crystal, symmetry, case, functional, remark, result
I-42d CuBSe2(101) on I4/mmm Sr2TiO4(001), -, -, ML-r²SCAN+rVV10 with HSE06 band edges, -, valence offset (film less substrate) 1.66 eV
Cd0.3125Zn0.6875Se/Mg0.9375Zn0.0625Se heterojunction on a (001) GaP substrate, -, -, ML-HSE06 + SOC, this method failed a lab check, hole barrier from the first layer into the second 0.80 eV
Au(111) on LaGaO3(120) (orthorhombic perovskite structure), -, -, ML-r²SCAN+rVV10 with HSE06 band edges, -, electron barrier 2.99 eV
BaGa4HgS8, "P-1, No. 2", -, ML-r2SCAN meta-GGA, -, static dielectric constant 13.5
GaSbTe3, "P1, No. 1", -, ML-r²SCAN+rVV10, -, predicted band gap 0.59 eV
HgZnBe2S4, "I-42m, No. 121", "S interstitial, Δμ at the growth limit of lowest defect ΔHf", ML-r²SCAN+rVV10 with HSE06 band edges, further charges may be stable, formation energy with Fermi level in mid gap 2.31 eV
Sr2La8Bi4P2N5, "C2/m, No. 12", -, ML-r2SCAN meta-GGA, without LO-TO splitting, highest zone-center phonon 583 cm⁻¹
Sn5Bi6, "P-62m, No. 189", -, ML-r²SCAN+rVV10, -, formation energy 0.11 eV per atom
In0.3125Al0.4375Ga0.25As0.1875P0.8125/Al0.25Ga0.75As on Ge(110), -, -, ML-HSE06 + SOC, this method failed a lab check, hole barrier from the first layer into the second -0.46 eV
InGe2 (102) surface, "Pnma, No. 62", -, ML-RPBE, -, work function 4.12 eV
ML BiOBr/PtTe interface, -, -, ML-r²SCAN+rVV10 with HSE06 band edges, this method failed a lab check, electron barrier -0.04 eV
"YRh2 on a Si(100) substrate, with interfacial Cl", -, -, ML-r²SCAN with HSE06 band edges, this method failed a lab check, electron barrier 0.49 eV